Machine-learning estimates, not calculations

MoSi2 (101)/Al (111) interface / surrogate r2SCAN+rVV10 / interfacial work of separation 2.43 J/m²